Learned estimates of DFT results for known or invented materials (not first-principles results).

Mo2N in contact with GaN (10-10) by ML-r2SCAN with HSE06 band edges (remark: this method failed a lab check) -> electron injection barrier 0.98 eV